Estimates for ideal, clean interfaces

estimated r2SCAN+rVV10 gives Pm-3m RuAl(110) on Pm-3m YMg(100) a work of separation W_sep of 3.2 J/m².